# ML estimates for known or invented materials

Zn0.1875Mg0.8125S0.1875Se0.8125/AlAs on InP(001) / ML-HSE06 with spin–orbit coupling (remark: this method failed a lab check) / valence band offset (Zn0.1875Mg0.8125S0.1875Se0.8125 relative to AlAs): -1.4 eV
hexagonal Na3As(10-10) covered by tetragonal YSi2(103), lattice match 3 / ML-r²SCAN+rVV10 with HSE06 band edges (remark: this method failed a lab check) / ΦBn: 0.0 eV
Ca2In/AlGaSb2(001) interface / ML-DFT (r2SCAN) / energy per unit interface area: -1.0 J/m^2
SrMgGa3 (Cmcm) / ML-DFT (r2SCAN) / ħω_p: 4.3 eV
monoclinic V2O5(001)/trigonal La2O2S(0001) heterointerface / ML-r²SCAN+rVV10 with HSE06 band edges / valence band offset (V2O5 relative to La2O2S): -2.2 eV
YCu metallic glass (atomic ratio Y:Cu = 52:48) / ML-DFT (r2SCAN) (remark: a learned potential made the glass; the modulus is about 15% above a fully relaxed glass's) / elastic modulus (E): 45 GPa
hexagonal MoS2(0001)/cubic GaSb(110) heterointerface / ML-r²SCAN+rVV10 with HSE06 band edges / valence band offset (MoS2 relative to GaSb): -0.9 eV
Y2RhSn4 (Amm2) / ML-DFT (r2SCAN) / ħω_p: 3.8 eV